Neural-network predictions for possibly hypothetical materials (not calculations).

Calculations on the AlN(10-10)/NbAu<sub>2</sub> interface with ML-DFT-r2SCAN yield an energy per unit interface area of 2.01 J/m^2. Calculations on V3Si on 4H-SiC(0001) with ML-DFT-r2SCAN yield an energy per unit interface area of 2.05 J/m^2. Calculations on the 6H-SiC(000-1)/Ni<sub>2</sub>Si interface with ML-DFT-r2SCAN yield an energy per unit interface area of 1.91 J/m^2. With ML-DFT-r2SCAN, we obtain for the CdS(0001)/OsB<sub>2</sub> interface an energy per unit interface area of 1.59 J/m^2.